Predictions of a model fitted to DFT for real and hypothetical materials (not calculations)

1. SrVO3/4H-SiC (0001) contact: ML-r2SCAN interface energy per unit area -1.94 J m-2
2. ZrRh4Ni2B (C2/m): ML-r2SCAN modulus of rigidity (G) 83 GPa
3. amorphous Si65Ta35 oxynitride with 40% N: ML-r2SCAN (remark: a learned potential made the glass) form. energy -2.07 eV atom⁻¹
4. orthorhombic CoO3Sm, (001)-oriented surface, from the bulk band edges: ML-r2SCAN (remark: 4f levels left out) VBM depth below vacuum 5.79 eV
5. glassy Ge–Si–Se–S (16 at.% Ge, 28 at.% Si, 33 at.% Se and 23 at.% S): ML-r²SCAN+rVV10 (remark: a learned potential made the glass) energy of formation from the elements -0.33 eV atom⁻¹
6. single-layer MoSSe (S side down) supported on In (001): ML-r²SCAN+rVV10 with HSE06 band edges (remark: this method failed a lab check) n-type Schottky barrier 0.26 eV
7. LiMgP (#216): ML-r²SCAN+rVV10 mean κ_lat at room temperature with no phonon–isotope scattering (r2SCAN phonon BTE) 13.1 W/mK
8. Ni (111) on a CaWO4 (001) substrate: ML-r²SCAN+rVV10 with HSE06 band edges n-type Schottky barrier 1.36 eV
9. cubic ScPd3 (110) on a cubic CdSe (110) substrate: ML-r²SCAN+rVV10 with HSE06 band edges (remark: this method failed a lab check) n-type Schottky barrier -0.02 eV
10. Na(110) on VC(001) (rock salt structure): ML-r²SCAN+rVV10 (remark: this method failed a lab check) W_sep 1.09 J m-2
11. amorphous Pt73B14Al13 oxide: ML-r²SCAN+rVV10 (remark: a learned potential made the glass) energy of formation from the elements -1.49 eV atom⁻¹
12. Be4CoCuO6 (#164): ML-r²SCAN+U hole eff. mass 4.4 m0
13. PdSe (P42/mbc), Cr on Pd's site, in the growth that favours it most: ML-r²SCAN with HSE06 band edges (remark: further charges may be stable) defect formation energy E^f for a mid-gap Fermi level 0.54 eV
14. NaSnNpO5 (C2/c): ML-r2SCAN predicted band gap 1.15 eV
15. Fr3Os2O8 (C2/m): ML-HSE06 predicted band gap 1.06 eV
16. CaCrO2S2Sc (#1): ML-r2SCAN modulus of rigidity (G) 51 GPa